{"compound": "Te(ClO₃)₄(110)", "space_group": "P4₂/n", "system": "from the bulk band edges", "method": "ML-r²SCAN+rVV10", "E_vac − E_VBM [eV]": 8.78}
{"compound": "SbTi electrode on a-ZrO₂, with 2 O/nm² at the interface", "method": "ML-r2SCAN", "remark": "a learned potential made the glass", "work of separation with slabs frozen at the interface geometry [J m⁻²]": 2.67}
{"compound": "R3c BiAlO3(11-20) on Pcca BiGaO3(001)", "method": "ML-r²SCAN+rVV10", "remark": "this method failed a lab check", "work of interfacial separation [J m⁻²]": 1.92}
{"compound": "SrMg₂In₃", "space_group": "R3c", "method": "ML-r2SCAN", "bare plasma frequency ω_pl [eV]": 4.44}
{"compound": "LaRh₂(111)", "space_group": "Fd3̄m", "method": "ML-r2SCAN", "surface energy [J m⁻²]": 1.54}
{"compound": "La–β-Ga₂O₃(100) interface", "method": "ML-r2SCAN", "areal energy density of the interface [J m⁻²]": -6.34}
{"compound": "BPH₂₅C₁₆N₉", "space_group": "P2₁/c", "method": "ML-r2SCAN", "shear modulus μ [GPa]": 4.67}
{"compound": "CdCO₃", "space_group": "Pbca", "method": "ML-r2SCAN", "ε_s": 8.4}
{"compound": "Li₄CuAl₄S₃", "space_group": "P4/mmm", "method": "ML-r2SCAN", "enthalpy of formation [eV atom⁻¹]": -0.85}
{"compound": "SrRuO₃", "space_group": "R3m", "method": "ML-r2SCAN", "ε_s": 35.5}
{"compound": "amorphous B₀.₃H₀.₇ (ρ = 1.827 g/cm³)", "method": "ML-r2SCAN", "remark": "a learned potential made the glass", "low-frequency dielectric constant": 5.93}
{"compound": "LiFrHgF4", "space_group": "I4mm", "method": "ML-r2SCAN", "hole eff. mass [m_e]": 2.59}